According to ML-r²SCAN+rVV10, Ba2InScTe5 (space group Cmc21) has a gap slope with pressure of -37 meV/GPa.

According to ML-r²SCAN+U, Co8F46Zr7 (space group Ibam) has a gap slope with pressure of -21 meV/GPa.